Rough figures, taken from calculations and perturbed at random.

The three-dimensional migration energy that approximate HSE assigns to vacancy-assisted diffusion of substitutional Al on Cd sites in CdTe (q=-1) is 1.49 eV.
Applied to cubic CdS(110) grown on Sr<sub>2</sub>NI(10-14), approximate r2SCAN+rVV10 with HSE06 band edges gives the VBO (CdS relative to Sr<sub>2</sub>NI) as -1.00 eV.
For Sb migration by the vacancy mechanism in InGaAs2 (P-4m2, ordered zinc-blende, on As's site, paired with a vacancy of As, charge +1), the three-dimensional migration energy at the approximate HSE level of theory is about 2.77 eV.
The approximate r2SCAN with HSE06 band edges p-SBH for ScGe/3C-SiC(100) (remark: this method failed its lab check) is about 1.8 eV.
